| Compound | Symmetry | Case | Functional | Remark | Result |
|---|---|---|---|---|---|
| R-3 Y6WO12(10-11) on P63mc ZnS(10-10) [4H polytype] | - | - | ML-r2SCAN+rVV10 with HSE06 band edges | - | ΔE_v (Y6WO12 relative to ZnS) -1.50 eV |
| Y2ZrO5 | P4/mmm | - | ML-r2SCAN+rVV10 | - | r2SCAN-BTE orientationally averaged lattice thermal conductivity at 300 K in the isotopically pure limit 7.4 W m-1 K-1 |
| Mg5Pt5Si3Sn2 | Pmm2 | neutral Vac_Mg defect, Mg-rich conditions | ML-r²SCAN | - | formation energy 1.91 eV |
| K2O6RuTe | R3 | - | ML-r²SCAN | - | hole effective mass 7.3 m₀ |
| O7Sb2Sn | Pnna | tin vacancy (Vac_Sn) diffusion, ion charge: -1, path: the easiest | ML-r2SCAN+rVV10 on a learned potential's paths | - | diffusion energy barrier 2.55 eV |
| trigonal Nd2O2Se(0001) contacted by orthorhombic TiSi(110) | - | - | ML-r2SCAN+rVV10 with HSE06 band edges | this method failed a lab check; 4f levels left out | n-type Schottky barrier 0.98 eV |
| MgSb2 | Pna2_1 | - | ML-HSE06 | - | electronic part of the relative permittivity (ε_el) 9.4 |
| Ba8Ca7CdO16 | Cmcm | - | ML-HSE06 with spin-orbit coupling where it matters, over all directions | - | CBM effective mass 0.70 m₀ |
| cubic CaS(100) contacted by rutile IrO2(101) | - | - | ML-r2SCAN+rVV10 with HSE06 band edges | this method failed a lab check | n-type Schottky barrier 1.94 eV |
| Al0.4375Ga0.5625As0.3125P0.6875/AlAs0.125P0.875 heterostructure grown on In0.75Ga0.25P(001) | - | - | ML-HSE06 + spin-orbit coupling | this method failed a lab check | ΔE_v (Al0.4375Ga0.5625As0.3125P0.6875 relative to AlAs0.125P0.875) 0.38 eV |
| Ca12CoBW10O36 | Cmce | at 300 K | ML-r2SCAN+U | - | phonon thermal conductivity of the isotopically pure crystal 4.6 W m-1 K-1 |
| Bi(0001)/CaO(001) | - | - | ML-r2SCAN+rVV10 | this method failed a lab check | work of separation W_sep 0.33 J m-2 |